Machine-learning estimates, not calculations

The 1NN complex of a single Fe atom replacing Zr with a single Ag atom replacing Zr in monoclinic ZrO2 (P21/c) was studied in ML-estimated HSE06, where its binding energy (attraction positive) for Ag_Zr(0) + Fe_Zr(0) → Ag_Zr–Fe_Zr(0) equals 0.66 eV.